Note: every value here is a machine-learned estimate of the named method's result; none was calculated or measured. Some random noise has been added.

Entry for a defect pair of a Cd substitutional on Si and a vanadium substitutional on Si in zinc-blende Si0.5Ge0.5 (ordered alloy structure): ML-estimated DFT-HSE06 Eb (positive if bound) for neutral defects = 1.41 eV.
The ML-estimated DFT-HSE06 result for the binding energy (positive if they attract) (between neutral defects) of the Ca_La–Hf_i center in rhombohedral LaAlO3 is about 6.28 eV.
For a system consisting of the beryllium-molybdenum pair (Be_B–Moᵢ) in h-BN (P6₃/mmc, #194), the ML-estimated DFT-HSE06 binding energy E_b (> 0 is attractive) for neutral pair from neutral constituents is 4.7 eV.
The binding energy (positive if they attract) (between neutral defects) for As on Si's site next to Li on Ge's site in zinc-blende SiGe (F-43m, an ordered alloy), according to ML-estimated DFT-HSE06, is 2.0 eV.
For iron at an interstitial site where VRh meets Si (001) (remark: an idealized interface), we find the ML-estimated DFT-r2SCAN interface segregation energy (lowest-energy interface site minus semiconductor bulk site) to be -2.37 eV.
The predicted interfacial dopant segregation energy for iron at an interstitial site at an interface site in the amorphous Al₀.₈Y₀.₂O₁.₅/Ge (001) stack (remark: an idealized interface; a learned potential made the glass), using ML-estimated DFT-r2SCAN, is -1.0 eV.
The ML-estimated DFT-HSE06 result for the E_b for neutral pair from neutral constituents (positive = bound) of Cd on Si's site next to interstitial C in ZrSiO4 (I41/amd) is 4.89 eV.
